According to ML-r²SCAN, the tetragonal TiZrCu(110) surface [P4/nmm, tetragonal] has a work function of 3.93 eV.
According to ML-r²SCAN+rVV10, tetragonal Tl₂PdSnSe₄ [I4/mcm, tetragonal] has an isotope-pure κ_ph at T = 300 K, averaged over directions (BTE, r2SCAN) of 0.63 W/(m K).
According to ML-r²SCAN, Sr₀.₅Ge₀.₅O₀.₈₄₆N₀.₄₃₆ glass (remark: a learned potential made the glass) has a predicted band gap including tail states of 2.56 eV.
At the ML-r²SCAN level, amorphous Fe72B20P8 (remark: a learned potential made the glass) shows an E_form of -0.05 eV/atom.
At the ML-r²SCAN+rVV10 level, tetragonal ordered CdSn₀.₅Si₀.₅As₂ [I-4, tetragonal] (at 300 kelvin) shows a κ_lat without phonon-isotope scattering of 6.3 W/(m K).
According to ML-r²SCAN, the Li–Ir antisite pair in monoclinic Ir₂Li₅ [C2/m, monoclinic] (charge: 0) has a formation energy of a close antisite pair of 1.02 eV.
According to ML-r²SCAN, orthorhombic Nb₂AlNiGe₂ [F222, orthorhombic] has a predicted energy gap of 0.00 eV.
According to ML-r²SCAN, monoclinic Ni₂Rh₄Mg [Cm, monoclinic] has a ΔE_f of -0.09 eV/atom.
According to ML-BEEF-vdW, on RPBE's structures, the tetragonal Ni₅Rh₃(112) surface [I-4m2, tetragonal] has an energy of adsorption E_ad of hydrogen at the BEEF-vdW level of -0.43 eV.
At the ML-r²SCAN level, Mg3AlGa12 [F222] shows a ħω_p of 7.22 eV.
According to ML-r²SCAN, orthorhombic VZnAgBi₄O₁₁ [I222, orthorhombic] has a ΔE_f of -1.40 eV/atom.
According to ML-r²SCAN+U, the orthorhombic SrWO₄(001) surface [Cmcm, orthorhombic] (from the bulk band edges) has a VBM depth below vacuum of 6.83 eV.
According to ML-r²SCAN, tetragonal MgGaRh₂ [P4/mmm, tetragonal] has a predicted energy gap of 0.00 eV.
According to ML-r²SCAN+rVV10 with HSE06 band edges, the Pd₄Se(001) [P-42₁c]/TaRuSb(110) [F-43m] interface (remark: this method failed a lab check) has a φ_Bn of 0.66 eV.
According to an ML model of a dielectric-dependent hybrid + spin-orbit coupling, β-In0.25Ga1.75O3/β-Al0.25In0.5Ga1.25O3 on β-Al1.25In0.25Ga0.5O3(001) (remark: this method failed a lab check) has a band offset CBM(second layer) − CBM(first layer) of -0.04 eV.
According to ML-r²SCAN, orthorhombic SrYHf₂N₄ [Cmmm, orthorhombic] has a modulus of rigidity (G) of 140 GPa.